Estimated by a model fitted to DFT

{"compound": "MgO", "space_group": "Fm-3m", "system": "interstitial F next to interstitial O", "method": "ML-predicted hybrid DFT (HSE06)", "remark": "shallow levels aren't counted", "transition level below conduction band (0/-1) [eV]": 4.95}
{"compound": "c-silicon", "system": "Co in an interstitial position neighboring interstitial Si", "method": "ML-predicted hybrid DFT (HSE06)", "binding energy (positive if they attract) (between neutral defects) [eV]": 1.56}
{"compound": "h-boron nitride", "system": "N-site C neighboring B-site W", "method": "surrogate hybrid DFT (HSE06)", "remark": "shallow levels aren't counted", "transition level below conduction band (0/-1) [eV]": 0.39}
{"compound": "4H-silicon carbide", "space_group": "P63mc", "system": "interstitial vanadium diffusion, +3 charge state", "method": "ML-predicted DFT (r2SCAN)", "migration barrier [eV]": 2.48}
{"compound": "HfO2", "space_group": "Pca21", "system": "F on O's site next to interstitial Mn", "method": "ML-predicted hybrid DFT (HSE06)", "remark": "shallow levels aren't counted", "transition level above valence band (+2/+1) [eV]": 3.44}
{"compound": "wurtzite aluminum nitride", "space_group": "P63mc", "system": "N-site As neighboring Al-site Mo", "method": "estimated hybrid DFT (HSE06)", "binding energy (positive if they attract) (As_N(+1) + Mo_Al(+2) → As_N–Mo_Al(+3)) [eV]": 0.65}
{"compound": "monoclinic zirconium oxide", "space_group": "P21/c", "system": "Be in an interstitial position neighboring N in an interstitial position", "method": "ML-predicted hybrid DFT (HSE06)", "binding energy (positive if they attract) (Be_i(0) + N_i(-2) → Be_i–N_i(-2)) [eV]": 0.6}
{"compound": "corundum (aluminium oxide)", "system": "Al-site Si neighboring Ni in an interstitial position", "method": "ML-hybrid DFT (HSE06)", "binding energy (positive if they attract) (Fermi level at the conduction band's bottom) [eV]": 1.76}